* calcium molybdenum oxide Ca3MoO6 (C2/m, no. 12): ML-r2SCAN shifted to the HSE06 gap constringence 17.5
* potassium palladium fluoride K3PdF6 (P2_1/c, no. 14): ML-r2SCAN shifted to the HSE06 gap constringence 32.9
* MgTiO2F2 (Cmmm, no. 65): ML-r2SCAN shifted to the HSE06 gap constringence 27.5
* Ce2SiCl2 (R-3m, no. 166): ML-r2SCAN+rVV10 shifted to the HSE06 gap constringence 8.0
* Cs2Ga(NO3)5 (P3_121, no. 152): ML-r2SCAN shifted to the HSE06 gap constringence 43.4
* RbClO4 (F-43m, no. 216): ML-r2SCAN shifted to the HSE06 gap constringence 80
* (Se2H5)(Se5) (P2_1/c, no. 14): ML-r2SCAN+rVV10 shifted to the HSE06 gap constringence 6.4
* C12H16AgBF4Rh4O2 (P-4): ML-r2SCAN+rVV10 shifted to the HSE06 gap constringence 10.4